Values estimated by a neural network for possibly hypothetical materials:

* Pt$_{3}$Sn/AlP (110) Schottky contact: ML-r²SCAN γ$_{int}$ -0.02 J/m^2
* Ti$_{2}$Pd$_{3}$/Si (001) Schottky contact: ML-r²SCAN with HSE06 band edges (remark: this method failed a lab check) φ$_{Bn}$ 0.50 eV